Compound & Symmetry & Method & Shear modulus G [GPa] \\
\hline
AgFe11Al & P4/nmm & ML-r²SCAN & 57 \\